According to ML-r²SCAN shifted to the HSE06 gap, Ag$_{2}$Al$_{2}$GeS$_{6}$ (C2/m) has an efficiency of an ideal solar cell 0.5 μm thick by direct absorption of 9 %.

At the ML-r²SCAN shifted to the HSE06 gap level, Sr$_{2}$CuO$_{2}$Cl (R-3m) shows an efficiency of an ideal solar cell 0.5 μm thick by direct absorption of 0 %.